# Values estimated by a neural network for possibly hypothetical materials (not first-principles results)

Within ML-r2SCAN meta-GGA, a (310)-oriented surface of C5Hf4Ti in I4/m, no. 87 is found to have a work function of 4.23 eV.

Within ML-r2SCAN meta-GGA, Cu2CdGeS4 in C2/m is found to have a mean linear thermal expansion at 300 K of 10.2 ppm/K.

Ti2GaC (0001) [P6_3/mmc] covered by Al2O3 (11-23) [R-3c] was studied in ML-r²SCAN+rVV10 (remark: this method failed a lab check), where its work of separation equals 2.88 J/m².

Within ML-HSE06+SOC, a CdSSe (Se fraction 0.5625)/InAlAs (In fraction 0.3125) heterostructure, (110) orientation, at the in-plane lattice constant of InP (remark: this method failed a lab check) is found to have an electron barrier from the first layer into the second of 0.81 eV.

amorphous Fe60Ni20Si10Al10 oxynitride with 23% N was studied in ML-r²SCAN with HSE06's shift (remark: a learned potential made the glass; this method failed a lab check), where its predicted Tauc gap equals 3.51 eV.

The (001) surface of Y3CoS in Pnma was studied in ML-r2SCAN meta-GGA, where its work function equals 2.73 eV.

Within ML-r2SCAN meta-GGA, (ZnO)0.618(SnO2)0.258(Bi2O3)0.096(In2O3)0.028 glass (remark: a learned potential made the glass) is found to have a static dielectric constant of 16.8.

Cl on S's site in Sb2Te2S in R-3m was studied in ML-DD-RSH-CAM (remark: further charges may be stable), where its transition level above valence band (+1/0) equals 0.40 eV.

trizinc divanadate in C2/c, no. 15 was studied in ML-r2SCAN meta-GGA, where its electronic permittivity equals 4.12.

Within ML-r2SCAN meta-GGA, IrNiTi2 in Fmmm, no. 69 is found to have a formation energy of -0.66 eV/atom.

BaCu5Sn3 in Cmcm was studied in ML-r2SCAN meta-GGA, where its resistivity at 300 K equals 30.1 μΩ cm.

a β-Ga2O3/β-AlIn0.25Ga0.75O3 heterostructure, (010) orientation, at the in-plane lattice constant of β-Al0.75In0.5Ga0.75O3 was studied in an ML model of a dielectric-dependent hybrid+SOC (remark: this method failed a lab check), where its electron barrier from the first layer into the second equals 0.62 eV.

the AlGaSb2 (001)/TaSn2 interface was studied in ML-r²SCAN with HSE06 band edges (remark: this method failed a lab check), where its electron barrier equals 0.57 eV.

Ca6O8S in Fm-3m, no. 225 was studied in ML-r²SCAN+U, where its bulk modulus equals 104 GPa.

amorphous As82Y13Sc5 oxynitride with 30% N was studied in an ML model of a learned potential, where its density equals 4.28 g/cm³.

Te in the Cu matrix (T = 850 K) was studied in ML-r2SCAN meta-GGA, where its free energy of segregation to grain boundaries equals -0.92 eV.

An O interstitial (O_i) in N2OZr2 in P1, no. 1 was studied in an ML model of the study of a defect (r²SCAN, against HSE06's band edges) (remark: further charges may be stable), where its defect's formation energy in mid-gap, under the growth that favours it equals 2.92 eV.

Within ML-r²SCAN+rVV10, C19H12TlN4O4 in Cc is found to have an electron effective mass of 8.0 m_e.

Within ML-r2SCAN meta-GGA, C15H7N5Se in P2_1, no. 4 is found to have a predicted band gap of 1.76 eV.

Within ML-r²SCAN+rVV10, Mo2Se in P4/nmm is found to have a shear modulus of 50 GPa.

A H interstitial (H_i) in Ac3BiS4 in Cc, no. 9 was studied in ML-DD-RSH-CAM (remark: further charges may be stable), where its transition level above valence band (+1/0) equals 1.02 eV.

(Ta2O5)0.695(TiO2)0.305 glass was studied in an ML model of a learned potential, where its density equals 5.93 g/cm³.

Ag2GaScSe4 in P1, no. 1 was studied in ML-r²SCAN+rVV10, where its hole mass equals 1.30 m_e.

A (010)-oriented surface of FeLaN4Zr2 in Cmcm, no. 63 was studied in ML-r2SCAN meta-GGA, where its work function equals 2.40 eV.